Approximate values: calculated results with some random noise added.

The short answer is that the approximate r²SCAN solute–vacancy pair binding energy (negative = repulsive) for vacancy-assisted diffusion of substitutional Ru on Rh sites in fcc Rh (Fm-3m, cubic) is 0.03 eV.
Within approximate r²SCAN, the E$_{seg}$ per defect for a (10-14) grain boundary in Ru, second form, with C in hole 2 comes to about -1.77 eV.
The approximate r²SCAN data give the energy with respect to the main interfacial site when replacing arsenic in the first atomic layer of In$_{0.5}$Ga$_{0.5}$As for Bi in place of As or P at the interface of In0.5Ga0.5As on InP(001) (1.43×10¹⁴ per cm²) as 0.03 eV.
Density functional theory with approximate HSE06 + spin-orbit coupling puts the valence-band edge of the first layer above that of the second layer for the junction between Si$_{0.0625}$Ge$_{0.9375}$ and Si$_{0.375}$Ge$_{0.625}$, coherently strained to (001)-oriented Si$_{0.25}$Ge$_{0.75}$ at 0.35 eV.
According to approximate PBE0, the (+/0) defect level above the top of the valence band for the H–O complex (H$_{i}$–O$_{N}$) in hexagonal BN equals 0.9 eV.
With approximate HSE, the (0/-) defect level below the bottom of the conduction band for the Y–F complex (Y$_{Hf}$–F$_{O}$) in monoclinic HfO$_{2}$ (P2$_{1}$/c, monoclinic) is about 0.1 eV.
Result for vacancy-assisted diffusion of substitutional Mn on Ru sites in hcp Ru (P6$_{3}$/mmc, hexagonal), approximate r²SCAN level, diffusion activation energy: about 5.2 eV.
Q: What is the approximate HSE E$_{bind}$ ((C$_{Al}$-Ge$_{Al}$)[2+] from C$_{Al}$[+] + Ge$_{Al}$[+], isolated defects minus complex) for the Ge–C complex (Ge$_{Al}$–C$_{Al}$) in alpha-Al$_{2}$O$_{3}$ (R-3c, rhombohedral)? A: about 0.90 eV.
Turning to LaYO$_{3}$(100)/ScAlN$_{2}$(010) [wurtzite (10-10)], the approximate r²SCAN+rVV10 with HSE06 band edges valence-band edge of the film above that of the substrate amounts to -1.62 eV.
